Predictions of a model fitted to DFT for real and hypothetical materials.

We ran ML-r2SCAN+rVV10 on Rb₂SrB₄C₁₈ in P4̄2m and found that its ΔHf is -0.13 eV atom⁻¹. When GdFe₂Si (gadolinium iron silicide) in Pnma is calculated with ML-r2SCAN, the ΔHf is -0.34 eV atom⁻¹.